According to ML-HSE06 + SOC, Hg0.125Zn0.375Mg0.5S0.4375Se0.5625/Si0.78125Ge0.21875 on Si0.5Ge0.5(001) (remark: this method failed a lab check) has a conduction band offset ΔE_c (positive if lower in Hg0.125Zn0.375Mg0.5S0.4375Se0.5625) of -0.2 eV. At the ML-HSE06 + SOC level, Hg0.25Mg0.75Te/Cd0.125Mg0.875Te on CdTe(001) (remark: this method failed a lab check) shows a conduction band offset ΔE_c (positive if lower in Hg0.25Mg0.75Te) of 0.6 eV. According to ML-HSE06 + SOC, In0.5625Al0.4375As0.125P0.875/ZnS0.9375Se0.0625 on In0.5Al0.5P(001) (remark: this method failed a lab check) has a conduction band offset ΔE_c (positive if lower in In0.5625Al0.4375As0.125P0.875) of -0.1 eV. According to ML-HSE06 + SOC, the InxAl1−xAs (x = 0.125)/Si1−xGex (x = 0.75) interface on a (110) Ge substrate (remark: this method failed a lab check) has a conduction band offset ΔE_c (positive if lower in In0.125Al0.875As) of -0.1 eV. According to ML-HSE06 + SOC, the GaAs/GaAs1−xSbx (x = 0.625) interface on a (001) In0.625Al0.375As substrate (remark: this method failed a lab check) has a conduction band offset ΔE_c (positive if lower in GaAs) of 0.3 eV. At the ML-HSE06 + SOC level, the InAs1−xPx (x = 0.4375)/AlAs1−xSbx (x = 0.875) interface on a (001) GaSb substrate (remark: this method failed a lab check) shows a conduction band offset ΔE_c (positive if lower in InAs0.5625P0.4375) of 1.2 eV. According to ML-HSE06 + SOC, the In0.1875Al0.8125As0.75P0.25/GaAs1−xPx (x = 0.125) interface on a (001) AlP0.75Sb0.25 substrate (remark: this method failed a lab check) has a conduction band offset ΔE_c (positive if lower in In0.1875Al0.8125As0.75P0.25) of 0.0 eV. At the ML-HSE06 + SOC level, the In0.8125Al0.1875As0.5P0.5/CdS1−xTex (x = 0.0625) interface on a (001) In0.25Ga0.75As substrate (remark: this method failed a lab check) shows a conduction band offset ΔE_c (positive if lower in In0.8125Al0.1875As0.5P0.5) of -0.4 eV. At the ML-HSE06 + SOC level, GaSb/MgS0.25Se0.75 on Ge(110) (remark: this method failed a lab check) shows a conduction band offset ΔE_c (positive if lower in GaSb) of 0.3 eV. At the ML-HSE06 + SOC level, the In0.3125Al0.6875As0.6875Sb0.3125/AlxGa1−xSb (x = 0.25) interface on a (001) GaSb substrate (remark: this method failed a lab check) shows a conduction band offset ΔE_c (positive if lower in In0.3125Al0.6875As0.6875Sb0.3125) of 0.2 eV. According to ML-HSE06 + SOC, Cd0.625Mg0.375S0.75Te0.25/Al0.125Ga0.875As0.1875Sb0.8125 on InP(001) (remark: this method failed a lab check) has a conduction band offset ΔE_c (positive if lower in Cd0.625Mg0.375S0.75Te0.25) of 0.4 eV. At the ML-HSE06 + SOC level, Si0.65625Ge0.3125Sn0.03125/Si0.3125Ge0.65625Sn0.03125 on Si(001) (remark: this method failed a lab check) shows a conduction band offset ΔE_c (positive if lower in Si0.65625Ge0.3125Sn0.03125) of 0.1 eV. According to ML-HSE06 + SOC, the CdxMg1−xS (x = 0.25)/GaAs1−xSbx (x = 0.5) interface on a (001) GaAs substrate (remark: this method failed a lab check) has a conduction band offset ΔE_c (positive if lower in Cd0.25Mg0.75S) of 0.0 eV. According to ML-HSE06 + SOC, Al0.0625Ga0.9375Sb/In0.1875Al0.25Ga0.5625Sb on InP0.5625Sb0.4375(001) (remark: this method failed a lab check) has a conduction band offset ΔE_c (positive if lower in Al0.0625Ga0.9375Sb) of 0.2 eV. At the ML-HSE06 + SOC level, the AlxGa1−xAs (x = 0.75)/In0.6875Ga0.3125As0.875P0.125 interface on a (001) InAs substrate (remark: this method failed a lab check) shows a conduction band offset ΔE_c (positive if lower in Al0.75Ga0.25As) of -0.7 eV. According to ML-HSE06 + SOC, the Al0.0625Ga0.9375As0.375P0.625/Al0.875Ga0.125As0.8125P0.1875 interface on a (001) InAs substrate (remark: this method failed a lab check) has a conduction band offset ΔE_c (positive if lower in Al0.0625Ga0.9375As0.375P0.625) of 0.2 eV. At the ML-HSE06 + SOC level, GaAs/AlAs0.9375P0.0625 on Si0.625Ge0.375(001) (remark: this method failed a lab check) shows a conduction band offset ΔE_c (positive if lower in GaAs) of -0.1 eV. At the ML-HSE06 + SOC level, AlP/In0.125Al0.875As0.9375P0.0625 on GaAs0.75P0.25(001) (remark: this method failed a lab check) shows a conduction band offset ΔE_c (positive if lower in AlP) of 0.4 eV. At the ML-HSE06 + SOC level, ZnSe/Zn0.375Cd0.625S on GaAs(110) (remark: this method failed a lab check) shows a conduction band offset ΔE_c (positive if lower in ZnSe) of -0.5 eV. At the ML-HSE06 + SOC level, the GaAs1−xSbx (x = 0.875)/InxGa1−xAs (x = 0.5) interface on a (001) GaSb substrate (remark: this method failed a lab check) shows a conduction band offset ΔE_c (positive if lower in GaAs0.125Sb0.875) of -0.6 eV. At the ML-HSE06 + SOC level, In0.625Ga0.375As/Al0.125Ga0.875As0.5P0.5 on Ge(001) (remark: this method failed a lab check) shows a conduction band offset ΔE_c (positive if lower in In0.625Ga0.375As) of 0.7 eV. At the ML-HSE06 + SOC level, the ZnxMg1−xSe (x = 0.75)/AlxGa1−xAs (x = 0.1875) interface on a (110) InP substrate (remark: this method failed a lab check) shows a conduction band offset ΔE_c (positive if lower in Zn0.75Mg0.25Se) of -0.3 eV. According to ML-HSE06 + SOC, Zn0.5625Cd0.4375Se/In0.0625Al0.6875Ga0.25As0.5625Sb0.4375 on GaAs(001) (remark: this method failed a lab check) has a conduction band offset ΔE_c (positive if lower in Zn0.5625Cd0.4375Se) of 0.6 eV. At the ML-HSE06 + SOC level, the MgS/InxGa1−xAs (x = 0.4375) interface on a (001) In0.125Al0.0625Ga0.8125As substrate (remark: this method failed a lab check) shows a conduction band offset ΔE_c (positive if lower in MgS) of -1.0 eV. According to ML-HSE06 + SOC, the In0.3125Al0.3125Ga0.375As0.25P0.75/Ge interface on a (001) Al0.25Ga0.75As substrate (remark: this method failed a lab check) has a conduction band offset ΔE_c (positive if lower in In0.3125Al0.3125Ga0.375As0.25P0.75) of -0.2 eV. At the ML-HSE06 + SOC level, In0.0625Al0.9375N/Al0.875Ga0.125N on Al0.375Ga0.625N(0001) (remark: this method failed a lab check) shows a conduction band offset ΔE_c (positive if lower in In0.0625Al0.9375N) of 0.2 eV. According to ML-HSE06 + SOC, the InxGa1−xAs (x = 0.75)/AlxGa1−xAs (x = 0.25) interface on a (001) GaSb substrate (remark: this method failed a lab check) has a conduction band offset ΔE_c (positive if lower in In0.75Ga0.25As) of 0.4 eV. At the ML-HSE06 + SOC level, the InP1−xSbx (x = 0.875)/Cd0.875Mg0.125S0.1875Te0.8125 interface on a (001) InAs0.125Sb0.875 substrate (remark: this method failed a lab check) shows a conduction band offset ΔE_c (positive if lower in InP0.125Sb0.875) of 0.5 eV. At the ML-HSE06 + SOC level, Ge0.90625Sn0.09375/InP on Si0.5Ge0.5(001) (remark: this method failed a lab check) shows a conduction band offset ΔE_c (positive if lower in Ge0.90625Sn0.09375) of -0.1 eV. At the ML-HSE06 + SOC level, AlSb/In0.5Al0.5As on GaSb(001) (remark: this method failed a lab check) shows a conduction band offset ΔE_c (positive if lower in AlSb) of -0.8 eV. At the ML-HSE06 + SOC level, Zn0.625Mg0.375S0.9375Te0.0625/Ge0.90625Sn0.09375 on AlAs(001) (remark: this method failed a lab check) shows a conduction band offset ΔE_c (positive if lower in Zn0.625Mg0.375S0.9375Te0.0625) of -0.3 eV. At the ML-HSE06 + SOC level, In0.5Ga0.5As0.4375P0.5625/In0.5Ga0.5As on AlP0.1875Sb0.8125(110) (remark: this method failed a lab check) shows a conduction band offset ΔE_c (positive if lower in In0.5Ga0.5As0.4375P0.5625) of -0.2 eV.